{"formula": "TaSiTeOx glass (Ta:Si:Te = 72:20:8)", "xc": "ML-r²SCAN+rVV10", "remark": "a learned potential made the glass", "formation energy [eV/atom]": -2.87}
{"formula": "Ta-Si-O-N glass (cation ratio Ta:Si = 73:27, N/(N+O) = 0.5)", "xc": "ML-r²SCAN+rVV10", "remark": "a learned potential made the glass", "formation energy [eV/atom]": -2.05}
{"formula": "Ga–Ge–Se glass (30 at.% Ga, 6 at.% Ge and 64 at.% Se)", "xc": "ML-r²SCAN+rVV10", "remark": "a learned potential made the glass", "formation energy [eV/atom]": -0.47}
{"formula": "InZnZrOx glass (In:Zn:Zr = 69:26:5)", "xc": "ML-r²SCAN+rVV10", "remark": "a learned potential made the glass", "formation energy [eV/atom]": -1.83}
{"formula": "AlLaSiNaOx glass (Al:La:Si:Na = 41:21:21:17)", "xc": "ML-r²SCAN+rVV10", "remark": "a learned potential made the glass", "formation energy [eV/atom]": -3.20}
{"formula": "amorphous Si48Bi38B9P5 oxide", "xc": "ML-r²SCAN+rVV10", "remark": "a learned potential made the glass", "formation energy [eV/atom]": -2.31}
{"formula": "amorphous P40Ta55B5", "xc": "ML-r2SCAN", "remark": "a learned potential made the glass", "formation energy [eV/atom]": -0.50}
{"formula": "TaTiPbOx glass (Ta:Ti:Pb = 61:20:19)", "xc": "ML-r²SCAN+rVV10", "remark": "a learned potential made the glass", "formation energy [eV/atom]": -2.89}
{"formula": "SnGaCaOx glass (Sn:Ga:Ca = 40:35:25)", "xc": "ML-r²SCAN+rVV10", "remark": "a learned potential made the glass", "formation energy [eV/atom]": -2.15}
{"formula": "Ni–Co–P glass (37 at.% Ni, 24 at.% Co and 39 at.% P)", "xc": "ML-r2SCAN", "remark": "a learned potential made the glass", "formation energy [eV/atom]": -0.32}
{"formula": "MgGeSnOx glass (Mg:Ge:Sn = 53:36:11)", "xc": "ML-r²SCAN+rVV10", "remark": "a learned potential made the glass", "formation energy [eV/atom]": -2.30}
{"formula": "amorphous Ta41Zr39Ge20 oxide", "xc": "ML-r²SCAN+rVV10", "remark": "a learned potential made the glass", "formation energy [eV/atom]": -3.01}
{"formula": "Sb–Se–S glass (36 at.% Sb, 40 at.% Se and 24 at.% S)", "xc": "ML-r²SCAN+rVV10", "remark": "a learned potential made the glass", "formation energy [eV/atom]": -0.16}
{"formula": "TaSiGaTiOx glass (Ta:Si:Ga:Ti = 53:34:8:5)", "xc": "ML-r²SCAN+rVV10", "remark": "a learned potential made the glass", "formation energy [eV/atom]": -2.94}
{"formula": "amorphous Ag15Sb5Pb80", "xc": "ML-r²SCAN+rVV10", "remark": "a learned potential made the glass", "formation energy [eV/atom]": 0.01}
{"formula": "In–As–Sb–Te glass (5 at.% In, 17 at.% As, 12 at.% Sb and 66 at.% Te)", "xc": "ML-r²SCAN+rVV10", "remark": "a learned potential made the glass", "formation energy [eV/atom]": 0.03}